Surrogate-model predictions

Calculations on P213 RhSi(110) on F-43m LiZnN(110) with estimated r2SCAN+rVV10 (remark: this method failed a lab check: work of separation) yield a work of interfacial separation of 2.65 J m-2.

With estimated r2SCAN+rVV10, we obtain for the NbIr3 (110)/ZnAl2O4 (110) interface (remark: this method failed a lab check: work of separation) a work of interfacial separation of 2.28 J m-2.